Machine-learning estimates, not calculations

{"compound": "SrSn(001) grown on Y2Ge2O7(001)", "method": "estimated r2SCAN+rVV10", "remark": "this method failed a lab check: work of separation", "work per unit area to separate the interface into two free surfaces [J/m^2]": 0.76}
{"compound": "Ru5Si3(010) grown on BaCO3(001)", "method": "estimated r2SCAN+rVV10", "remark": "this method failed a lab check: work of separation", "work per unit area to separate the interface into two free surfaces [J/m^2]": 0.66}
{"compound": "W(110) on NaTaO3(010)", "method": "estimated r2SCAN+rVV10", "remark": "this method failed a lab check: a work of adhesion's change between two substrates", "reversible work per unit area to separate the interface into two free surfaces [J/m^2]": 0.9}
{"compound": "Pd4S(001) grown on CaWO4(001)", "method": "estimated r2SCAN+rVV10", "remark": "this method failed a lab check: work of separation", "work per unit area to separate the interface into two free surfaces [J/m^2]": 1.04}
{"compound": "TiB(101) grown on Cr5B3(101)", "method": "estimated r2SCAN+rVV10", "work per unit area to separate the interface into two free surfaces [J/m^2]": 5.23}
{"compound": "CaTi2O4(010) grown on NbSe2(0001)", "method": "estimated r2SCAN+rVV10", "work per unit area to separate the interface into two free surfaces [J/m^2]": 1.36}
{"compound": "MoN(11-20) grown on hexagonal MoS2(0001)", "method": "estimated r2SCAN+rVV10", "remark": "this method failed a lab check: work of separation", "work per unit area to separate the interface into two free surfaces [J/m^2]": 1.4}
{"compound": "Ba2ZnBi2(010) grown on TaON(100)", "method": "estimated r2SCAN+rVV10", "work per unit area to separate the interface into two free surfaces [J/m^2]": 1.07}